Learned estimates of DFT results (not first-principles results):

With ML-HSE06+SOC, we obtain for InAs/InAlAs (In content 6.25%) grown on InAs(001) (remark: this method failed a lab check) a hole barrier from the first layer into the second layer of 0.17 eV. Calculations on interstitial O in CaTiO3 (space group P21/c) with ML-HSE06 (remark: further charges may be stable) yield a (+1/0) defect level above the top of the valence band of 1.18 eV. With ML-r²SCAN+rVV10, we obtain for amorphous Bi82Al11Ga4Si3 oxide (remark: a learned potential made the glass) a Young's modulus of 46.8 GPa. With ML-r²SCAN, we obtain for CHf<sub>4</sub> (space group Pm-3m) a formation energy of -0.32 eV atom⁻¹. Calculations on a (10-10)-oriented Cd<sub>2</sub>InLiS<sub>4</sub> surface (space group R32) with ML-r²SCAN+rVV10 yield an ionization potential (IP) of 6.25 eV. Calculations on amorphous Fe<sub>79</sub>Ga<sub>12</sub>B<sub>9</sub> with ML-r²SCAN (remark: a learned potential made the glass; the modulus is about 15% above a fully relaxed glass's) yield a Young's modulus of 140 GPa. Calculations on a (001)-oriented MgRh<sub>3</sub> surface (space group Pmmn) with ML-r²SCAN yield a work function of 4.37 eV. With ML-r²SCAN, we obtain for a (011)-oriented As<sub>3</sub>CuGe<sub>2</sub> surface (space group Imm2) a specific surface energy of 0.68 J m-2. Calculations on amorphous 37.9La<sub>2</sub>O<sub>3</sub>·56.6SiO<sub>2</sub>·5.5TiO<sub>2</sub> with ML-r²SCAN (remark: a learned potential made the glass) yield a formation energy per atom of -3.43 eV atom⁻¹. Calculations on a Hf<sub>2</sub>Ni/Si(100) stack, with Sb segregation with ML-r²SCAN with HSE06 band edges (remark: this method failed a lab check) yield a Schottky barrier height for electrons of 0.32 eV. With ML-PBEsol, we obtain for Al<sub>2</sub>GdRh<sub>3</sub> (space group P6/mmm) a bulk resistivity at room temperature of 20.2 uOhm cm. Calculations on rhombohedral CuRhO<sub>2</sub>(10-14)/olivine-type Ca<sub>2</sub>GeO<sub>4</sub>(101), lattice match 2 with ML-r²SCAN+rVV10 with HSE06 band edges yield a hole barrier from the film into the substrate of 1.76 eV.